Machine-learning estimates, not calculations

[estimated HSE06] m-HfO2, complex of a C_O substitution and a Co interstitial: fixed-charge binding energy (q = +1) = 1.91 eV
[ML-predicted HSE06] wurtzite GaN, nearest-neighbor pair of an extra, interstitial carbon atom and tantalum replacing a gallium atom: binding energy evaluated at mid-gap = 0.39 eV